Calculated results with some random noise added

## diamond cubic Si [Fd-3m], S on the Si site beside Au in place of one Si atom
approximate HSE06 results
0/-1 ionization level above the VBM: 1.13 eV

## wurtzite GaN, Ge at a Ga site beside a Ca atom occupying a Ga site
approximate HSE06 results
position of the +1/0 level above the VBM: 0.21 eV

## 4H-SiC [P63mc], S at a site normally held by C with a single Ti atom replacing Si as its nearest neighbour
approximate HSE06 results
ε(+1/0) referenced to the valence band edge: 3.23 eV

## bixbyite Y2O3, Ge_Y-V_Y pair
approximate HSE06 results
remark: Ge_Y–v_Y(+2) can rearrange into a lower defect; the host may rearrange around Ge_Y–v_Y(+2); a lower state of Ge_Y–v_Y(+2) may be missing; the host may rearrange around Ge_Y–v_Y(+1)
transition level for +2/+1 relative to the VBM: 0.94 eV

## theta-Al2O3, silicon at an aluminum site
approximate HSE06 results
ε(+1/-1) above the valence band maximum: 6.07 eV

## polar orthorhombic HfO2, La_Hf-V_O pair
approximate HSE06 results
ε(+1/0) − E_V: 3.85 eV

## fluorite CaF2, nearest-neighbor pair of a missing fluorine atom and yttrium in place of one calcium atom
approximate HSE06 results
transition level above valence band (0/-1): 9.28 eV

## bixbyite In2O3 [Ia-3], Ga_In substitutional defect directly beside one F atom in an interstitial position
approximate HSE06 results
remark: Ga_In–F_i(+2) can rearrange into a lower defect; Ga_In–F_i(+1) can rearrange into a lower defect; Ga_In–F_i(+1) is lower with its parts further apart; Ga_In–F_i can rearrange into a lower defect
transition level above valence band (+2/+1): -0.02 eV

## rock-salt MgO, Ti on the Mg sublattice in the first coordination shell of Na substituting for Mg
approximate HSE06 results
transition level above valence band (0/-1): 5.07 eV

## C [Fd-3m], 1NN complex of a single Ge atom replacing C with the C interstitial
approximate HSE06 results
thermodynamic 0/-1 level above the valence band: 2.8 eV

## bulk 2H-MoS2, N on S's site next to N on S's site
approximate HSE06 results
remark: N_S–N_S(-2) has its parts in two layers
0/-2 charge-state transition energy above the VBM: 0.16 eV

## low quartz (SiO2), first-neighbour pair formed by the P-on-Si substitution and a single As atom replacing Si
approximate HSE06 results
remark: the host may rearrange around As_Si–P_Si(0); the host may rearrange around As_Si–P_Si(-2)
0/-2 level relative to the VBM: 6.48 eV

## Hf0.5Zr0.5O2 in hafnia's polar orthorhombic form, with Hf and Zr in alternate (001) planes, one Mg atom in place of a host Hf atom immediately neighbouring a single C atom replacing O
approximate HSE06 results
(+2/-1) level measured from the valence band maximum: 4.02 eV

## HfSiO4 [I41/amd], Si substituting for Hf paired with a H_i interstitial
approximate HSE06 results
remark: some electrons of Si_Hf–H_i(-3) may be the host's own
ε(-1/-3) above the valence band maximum: 6.96 eV

## alpha-SnO [P4/nmm], In on the Sn sublattice paired with Na on the Sn sublattice at nearest-neighbour distance
approximate HSE06 results
(0/-2) level measured from the valence band maximum: -0.02 eV

## cubic BN, Si at a site normally held by B next to Mg at a site normally held by B
approximate HSE06 results
transition level above valence band (+1/0): 0.41 eV